Calculated results with some random noise added

Compound  Symmetry  Case  Functional  Remark  Result
monoclinic ZrO2  -  scandium on the zirconium site beside a C_O substitution  approximate HSE06  C_O(+6) may not be converged  complex binding energy, C_O(+6) + Sc_Zr(-1) → C_O–Sc_Zr(+5) 1.35 eV
α-Al2O3  -  complex of a Zr_Al substitution and a hydrogen interstitial  approximate HSE06  -  energy gain upon Zr_Al(+1) + H_i(-1) → Zr_Al–H_i(0) 2.49 eV
bulk 2H-WSe2  -  vacant Se site paired with interstitial H  approximate HSE06  -  pair binding energy for a Fermi level at the conduction band's bottom 1.96 eV
silicon  -  V_Si-F_i pair  approximate HSE06  -  binding energy (positive if they attract) (between neutral defects) 2.83 eV
zinc-blende GaAs  -  oxygen atom occupying an arsenic site paired with tin substituting for gallium  approximate HSE06  -  binding energy evaluated at the valence band's top -0.58 eV
wurtzite GaN  P63mc  C_N-Si_Ga complex  approximate HSE06  -  complex binding energy with E_F at mid-gap 1.06 eV
monoclinic HfO2  -  Sr_Hf-Y_Hf complex  approximate HSE06  the host may rearrange around Sr_Hf–Y_Hf(0); the host may rearrange around Sr_Hf(+1)  pair binding energy (Sr_Hf(+1) + Y_Hf(-1) → Sr_Hf–Y_Hf(0)) 0.88 eV
diamond  -  1NN complex of Ge substituting for C with the S-on-C substitution  approximate HSE06  -  binding energy of the pair in charge state 0 -0.14 eV
zinc-blende CdTe  -  Ga on Cd's site next to Na on Cd's site  approximate HSE06  -  stabilization energy of the pair in Ga_Cd(+1) + Na_Cd(-1) → Ga_Cd–Na_Cd(0) 0.55 eV
alpha-quartz SiO2  P3221  carbon atom occupying an oxygen site next to carbon substituting for silicon  approximate HSE06  -  binding energy for all-neutral constituents 2.42 eV
beta-Si3N4  -  magnesium atom occupying a silicon site paired with phosphorus on the silicon site  approximate HSE06  -  defect-pair binding energy for Mg_Si(0) + P_Si(+1) → Mg_Si–P_Si(+1) 0.41 eV
bulk hexagonal BN  -  interstitial H beside a missing B atom  approximate HSE06  v_B can rearrange into a lower defect  binding energy (positive if they attract) (v_B(-1) + H_i(-1) → v_B–H_i(-2)) 4.51 eV